C14H9ClAs2 in P21, No. 4 by ML-r²SCAN+rVV10 => energy of the next conduction band above the lowest one 0.00 eV
AlSr2SbS5 in Cmc21, No. 36 by ML-r²SCAN+rVV10 => energy of the next conduction band above the lowest one 0.08 eV
N18H16 in C2/c, No. 15 by ML-r²SCAN+rVV10 => energy of the next conduction band above the lowest one 0.03 eV
Sr4ZrN4 in Pnma, No. 62 by ML-r2SCAN => energy of the next conduction band above the lowest one 0.47 eV
RhNa2Br5 in Cmcm, No. 63 by ML-r²SCAN+rVV10 => energy of the next conduction band above the lowest one 0.10 eV
SnBiLa3Se7 in P63, No. 173 by ML-r²SCAN+rVV10 => energy of the next conduction band above the lowest one 0.20 eV
TlSc2YGeTe6 in P21/m, No. 11 by ML-r²SCAN+rVV10 => energy of the next conduction band above the lowest one 0.05 eV
Li5CsTe3 in P42/mnm, No. 136 by ML-r²SCAN+rVV10 => energy of the next conduction band above the lowest one 0.17 eV
C30Br19N12F9 in Imma, No. 74 by ML-r²SCAN+rVV10 => energy of the next conduction band above the lowest one 0.02 eV
TiK2O2S in P-1, No. 2 by ML-r²SCAN+rVV10 => energy of the next conduction band above the lowest one 0.25 eV
TaSbO5 in P21/m, No. 11 by ML-r2SCAN => energy of the next conduction band above the lowest one 0.61 eV
C18H26N6O10 in P-1, No. 2 by ML-r²SCAN+rVV10 => energy of the next conduction band above the lowest one 0.07 eV
NbO5As in Pnma, No. 62 by ML-r2SCAN => energy of the next conduction band above the lowest one 0.01 eV
Bi2InBa4As in P3m1, No. 156 by ML-r²SCAN+rVV10 => energy of the next conduction band above the lowest one 0.51 eV
CaY4O8 in P1, No. 1 by ML-r2SCAN => energy of the next conduction band above the lowest one 0.51 eV
Mg2LaH7 in P41212, No. 92 by ML-r2SCAN => energy of the next conduction band above the lowest one 0.03 eV
Rb2CaC2O6 in R-3m, No. 166 by ML-r2SCAN => energy of the next conduction band above the lowest one 0.72 eV
MgZn2(AsO4)2 in P21/c by ML-r2SCAN => energy of the next conduction band above the lowest one 1.62 eV
Zn2TiO4 in P4322 by ML-r2SCAN => energy of the next conduction band above the lowest one 0.03 eV
Ag10Ge3O11 in I41/a, No. 88 by ML-r2SCAN => energy of the next conduction band above the lowest one 1.49 eV
Co5Nb4As5 in I-4, No. 82 by ML-r2SCAN => energy of the next conduction band above the lowest one 0.03 eV
Rb2SiOS2 in C2/m, No. 12 by ML-r²SCAN+rVV10 => energy of the next conduction band above the lowest one 1.01 eV
Ag2MgNa2Sb2 in R-3m, No. 166 by ML-r²SCAN+rVV10 => energy of the next conduction band above the lowest one 1.00 eV
Mn2NaAsS4 in I-42m, No. 121 by ML-r2SCAN => energy of the next conduction band above the lowest one 0.56 eV